Surrogate-model predictions for materials that may not exist

Within an ML model of a learned potential, a-Sc₀.₃₅Si₀.₃₅Al₀.₃O₀.₉₄N₀.₄₉ is found to have a density of 3.19 g cm⁻³.

a-Ge₁₅As₁₂Sb₂₈Se₄₅ (at.%) was studied in an ML model of a learned potential, where its density equals 4.98 g cm⁻³.